Estimated by a model fitted to DFT

monoclinic HfO2, single F interstitial with one Mn atom in an interstitial position as its nearest neighbour | ML-predicted HSE06 (remark: shallow levels aren't counted) | depth of the 0/-1 level below the CBM 1.93 eV
wurtzite GaN, Ni on Ga's site next to interstitial Fe | estimated HSE06 (remark: shallow levels aren't counted) | charge transition level (+2/+1) below the conduction band minimum 2.53 eV